Surrogate-model predictions for known or invented materials

Task: estimate the ML-r2SCAN+rVV10 result for Cs3NaPbSO2 in P4/n.
Answer: shear modulus 11.0 GPa

Task: estimate the ML-r2SCAN+rVV10 result for a-La2O3–BaO–Bi2O3–Nb2O5 (23.7 mol% La2O3, 47.3 mol% BaO, 23.7 mol% Bi2O3, 5.3 mol% Nb2O5) (remark: a learned potential made the glass).
Answer: density 6.36 g/cm³

Task: estimate the ML-r2SCAN meta-GGA result for MgHf4SnC2 in P-6m2, no. 187.
Answer: estimated band gap 0.00 eV

Q: What does an ML model of a dielectric-dependent hybrid + spin-orbit coupling give for the β-(InxGa1−x)2O3 (x = 0.25)/β-(AlxIn1−x)2O3 (x = 0.75) interface, pseudomorphic on β-Al0.25In0.25Ga1.5O3(010) (remark: this method failed a lab check)?
A: The hole barrier from the first layer into the second is 0.26 eV.